1. LuZr$_{6}$Sn$_{2}$Ge$_{4}$ (space group P6/mmm): ML-r2SCAN meta-GGA estimated energy band gap 0.00 eV
2. Sr$_{2}$La$_{2}$Ir (space group Pma2): ML-r2SCAN+rVV10 enthalpy of formation -0.29 eV per atom
3. CuInSn$_{2}$SiN$_{4}$ (space group P-1), antisite Si on the N sublattice ($\mathrm{Si_{N}}$), in the growth that favours it most: ML-r2SCAN with HSE06 band edges (remark: further charges may be stable) midgap formation energy 5.23 eV
4. Ca$_{4}$Zr$_{3}$Te$_{5}$S$_{5}$ (space group R3): ML-r2SCAN+rVV10 (remark: without LO-TO splitting) top zone-centre optical mode 338 cm^-1